Learned estimates of DFT results for possibly hypothetical materials

We ran ML-r2SCAN+U shifted to the HSE06 gap on Na4Mn7(PO4)6 (Cm) and found that its threshold energy for direct absorption of 10 per micrometer is 5.35 eV.

We ran ML-r2SCAN with HSE06 band edges on the ScP/CdS(10-10) metal-semiconductor junction (remark: this method failed a lab check) and found that its hole Schottky barrier is 1.89 eV.